However they are worded, all statements below give machine-learned estimates of the named method's results, not calculations or measurements. Some random noise has been added.

With ML-estimated HSE06, the pairing energy (isolated neutral defects minus neutral pair, positive if bound) for an adsorbed H atom adjacent to the Cl adatom in 1L molybdenum ditelluride is about 1.8 eV.
System: sinoite-structured disilicon dinitride oxide (110) covered first with N at 0.12 monolayer coverage and then with chromium (110) (remark: not checked against measurements); functional: ML-estimated r2SCAN; relaxed work of separation (impurity left on the energetically preferred surface): 2.0 J m-2.
The segregation energy (best interface site versus semiconductor bulk, negative values favour pile-up) that ML-estimated r2SCAN assigns to C on the Si sublattice at the interface between antimony and silicon (111) (remark: an idealized interface) is -0.15 eV.
For the YGe (CrB type)/silicon (001) heterointerface hosting As on a host lattice site (remark: an idealized interface), ML-estimated r2SCAN gives the segregation energy (best interface site versus semiconductor bulk, negative values favour pile-up) as about -1.1 eV.
